monoclinic Bi₂O₂Sr₂Te₃ [C2/m] by ML-r²SCAN -> Debye temperature θD from the average phonon frequency 285 K
trigonal LaTe₂₇ThV₁₄ [P3₂21] by ML-r²SCAN -> 700–1350 nm absorption cross section per volume of a sphere in water in the small-particle limit 4.22 μm²/μm³
CaHfF6 [Fm-3m], (100) surface by ML-r2SCAN+U -> estimated surface band gap 7.43 eV
orthorhombic CuLaRh [Pmma] by ML-r²SCAN -> Im ε_inter at ħω = 1 eV 30.8
tetragonal ordered Mg₀.₇₅Cd₀.₁₂₅Zn₀.₁₂₅S [P4/mmm], at 300 K by ML-r²SCAN -> % of heat-carrying phonon scattering from 4ph processes 14.1
Ba7Ta2Hf4O21 [R-3m] by ML-r²SCAN -> Poisson's ratio ν 0.261
cubic ordered ZnTe₀.₇₅Se₀.₂₅ [P4̄3m], Po-for-Se substitution (PoSe), in the growth that favours it most by ML-r2SCAN+rVV10 with HSE06 band edges (remark: further charges may be stable) -> defect formation energy of the +1 charge state for EF at the valence band edge 0.67 eV
rhombohedral Al₄As₂LiNi [R3̄m] by ML-r2SCAN+rVV10 -> Im ε_inter at ħω = 1.25 eV 7.4
orthorhombic Cd₃K₂Se₈Si₂ [Aea2] by ML-r2SCAN+rVV10 -> n-type DOS effective mass 0.27 m_e
monoclinic AgNb₂Y₆ [C2/m] by ML-r²SCAN -> 700–1350 nm absorption cross section per volume of a sphere in water in the small-particle limit 5.08 μm²/μm³
triclinic Au₃FeLaO₁₆Sb₃ [P1̄] by ML-r2SCAN+U -> first moment of the normalized phonon density of states 367 cm^-1
tetragonal GaLiS₂ [I4̄2d] by ML-r2SCAN+rVV10 and r2SCAN -> highest transverse thin-film piezoelectric coefficient e31,f 0.211 C/m2
monoclinic Ag₅Ru₂Zn₄ [C2/m] by ML-r²SCAN -> D(EF) with spin-orbit interaction 0.351 per eV per atom
orthorhombic Mg₅Pt₃Y₂ [Cmc2₁] by ML-r²SCAN -> resistivity × MFP, worst axis 36.5 ×10⁻¹⁶ Ω m²
orthorhombic Al₂Cu₂InPd₂Ti [Pnma] by ML-r²SCAN -> Ranganathan–Ostoja-Starzewski anisotropy index 1.89
Sr6NdAl(BO3)6 [R-3] by ML-r²SCAN -> me*[001] 0.70 m_e